# Values estimated by a neural network for known or invented materials (not first-principles results)

Formula  Symmetry  System  Method  Isotopically pure lattice thermal conductivity [W/(m K)]
InSiO3  C2/c  T = 300 K  ML-r²SCAN  5.8